compound & space group & case & method & result \\
\hline
Ba$_{5}$Pd$_{4}$Cu$_{4}$ & Pmma & $\mathrm{V_{Pd}}^{0}$ center & ML-r2SCAN & change in total supercell magnetisation on introducing a vacancy 0.00 μB \\
Tl$_{2}$CaBr$_{4}$ & C2/m & - & ML-r²SCAN+rVV10 shifted to the HSE06 gap & energy at which direct absorption first reaches 10 per micrometre 4.6 eV \\